ML-HSE gives sodium manganese gallium oxide (NaMn<sub>3</sub>GaO<sub>8</sub>) in P-1 a predicted band gap E<sub>g</sub> of 3.3 eV.
ML-HSE gives SnGe<sub>3</sub>Te<sub>4</sub> in Pmn2<sub>1</sub> a predicted band gap E<sub>g</sub> of 0.7 eV.
ML-HSE predicts that bismuth cobalt oxide (BiCo<sub>2</sub>O<sub>6</sub>) in P4<sub>2</sub>/mnm has a predicted band gap E<sub>g</sub> of 0.0 eV.
ML-HSE gives intermetallic TiCuPdIn in I-4m2 a predicted band gap E<sub>g</sub> of 0.0 eV.